- film of crystalline Ti3ZrN4 on a-SiO2: ML-r2SCAN (remark: a learned potential made the glass; this method failed a lab check) effective workfunction Φ_eff 3.35 eV
- Li2SrCr2Se5 in P3, interstitial Se (Se_i), in the growth that favours it most: ML-r2SCAN+rVV10 with HSE06 band edges (remark: further charges may be stable) midgap formation energy 1.61 eV